Surrogate-model predictions

HfO2 (hafnia) (Pca21, No. 29), W_{Hf}-H_{i} associate by surrogate HSE06 => association energy for (W_{Hf}-H_{i})[0] from W_{Hf}[+1] + H_{i}[-1] (positive = bound) 1.01 eV
m-zirconium dioxide, Ge_{Zr}-Cl_{i} associate by ML-HSE06 => association energy for (Ge_{Zr}-Cl_{i})[-2] from Ge_{Zr}[-2] + Cl_{i}[0] (positive = bound) 0.6 eV
α-quartz germania, gallium–vacancy pair moving on the oxygen sublattice, +1 charge state by ML-estimated r²SCAN => migration barrier 3.09 eV
HfZrO4 (HZO) (Pc, No. 7), Fe_{Zr}-Zn_{Hf} associate, ordered alloy phase by ML-predicted HSE06 (remark: shallow levels aren't counted) => E_CBM - E(0/-1) 4.46 eV
beta-Si3N4 (P63/m), Na on Si's site next to a vacancy of N by ML-predicted HSE06 => association energy for neutral pair from neutral constituents (positive = bound) 5.66 eV
hexagonal gallium(III) nitride, Re_{Ga}-Ta_{Ga} associate by ML-predicted HSE06 (remark: shallow levels aren't counted) => E(+3/+2) - E_VBM 1.5 eV
alpha-aluminum oxide, Ga_{O}-P_{O} associate by ML-predicted HSE06 (remark: shallow levels aren't counted) => E(+4/+2) - E_VBM 2.23 eV
4H-SiC (P63mc), Cl on C's site next to Sc on Si's site by ML-estimated HSE06 => association energy for (Cl_{C}-Sc_{Si})[0] from Cl_{C}[+1] + Sc_{Si}[-1] (positive = bound) 1.4 eV